Estimated by a model fitted to DFT

Formula & Space group & System & Theory & Remark & Result \\
\hline
alpha-Al2O3 & R-3c & extra, interstitial aluminum atom beside boron in place of one aluminum atom & surrogate HSE06 & shallow levels aren't counted & +3/+1 level, VBM-referenced 5.13 eV \\
m-ZrO2 & - & complex of In in place of one Zr atom and substitutional W on the Zr sublattice & estimated HSE06 & shallow levels aren't counted & ε(-1/-2) above the valence band maximum 5 eV \\
bixbyite In2O3 & Ia-3 & O interstitial beside a Ta atom occupying an In site & ML-estimated HSE06 & shallow levels aren't counted & +2/0 charge-state transition energy above the VBM 1.64 eV \\
monoclinic HfO2 & - & nearest-neighbor pair of sulfur replacing an oxygen atom and beryllium substituting for hafnium & ML-estimated HSE06 & shallow levels aren't counted & thermodynamic charge transition level (0/-2) from the valence band 2.8 eV \\
wurtzite ZnO & - & nearest-neighbour pair of an extra N atom between lattice sites and one Fe atom in place of a host Zn atom & estimated HSE06 & shallow levels aren't counted & 0/-1 ionization level above the VBM 2.34 eV \\
hexagonal GaN & - & Ca on Ga's site next to Sc on Ga's site & estimated HSE06 & shallow levels aren't counted & position of the 0/-1 level above the VBM 0.52 eV \\
α-quartz SiO2 & - & extra, interstitial Li atom beside a F interstitial & ML-estimated HSE06 & shallow levels aren't counted & +1/0 level, VBM-referenced 0.77 eV \\
wurtzite AlN & P63mc & B on the Al sublattice next to substitutional W on the Al site & surrogate HSE06 & shallow levels aren't counted & 0/-1 charge-state transition energy above the VBM 4.78 eV \\
4H-SiC & - & nearest-neighbour pair of the Fe-on-Si substitution and Mg occupying one C site & estimated HSE06 & shallow levels aren't counted & position of the -1/-2 level above the VBM 2.32 eV \\
monoclinic Ga2O3 & - & interstitial C atom directly beside the O_i defect & estimated HSE06 & shallow levels aren't counted & transition level above valence band (0/-1) 3.88 eV \\
silicon & - & Ga in place of one Si atom beside Al replacing a Si atom & ML-estimated HSE06 & shallow levels aren't counted & transition level for 0/-1 relative to the VBM 0.41 eV \\
bixbyite Y2O3 & - & Zr on the Y site paired with interstitial Y & estimated HSE06 & shallow levels aren't counted & transition level above valence band (+1/0) 5 eV \\
hexagonal La2O3 & - & C_La substitution next to C replacing a La atom & surrogate HSE06 & shallow levels aren't counted & ε(-2/-4) above the valence band maximum 4.1 eV \\
β-Si3N4 & - & nearest-neighbor pair of Zn substituting for Si and a B atom occupying a Si site & ML-predicted HSE06 & shallow levels aren't counted & +1/0 level, VBM-referenced 0.04 eV \\
quartz-type GeO2 & - & complex of Cu on the Ge site and substitutional Sn on the Ge sublattice & ML-HSE06 & shallow levels aren't counted & position of the 0/-1 level above the VBM 1.54 eV \\